Surrogate-model predictions for real and hypothetical materials:

At the ML-r2SCAN with HSE06 band edges level, a native arsenic interstitial (As_i) in B27As26N (space group #1) (in the growth that favours it most) (remark: further charges may be stable) shows a defect formation energy at the valence band maximum (q = -1) of 7.09 eV. At the ML-r2SCAN+rVV10 with HSE06 band edges level, a native selenium interstitial (Se_i) in WSe2 (space group #160) (in the growth that favours it most) (remark: further charges may be stable) shows a defect formation energy at the valence band maximum (q = -1) of 5.20 eV. At the ML-r2SCAN with HSE06 band edges level, a vacant aluminum site (VAl) in Al27As26N (space group #1) (in the growth that favours it most) (remark: further charges may be stable) shows a defect formation energy at the valence band maximum (q = -1) of 4.55 eV. At the ML-r2SCAN+rVV10 with HSE06 band edges level, Sr on Ba's site in Ba3In2P4 (space group C2/c) (in the growth that favours it most) (remark: further charges may be stable) shows a defect formation energy at the valence band maximum (q = -1) of 2.15 eV.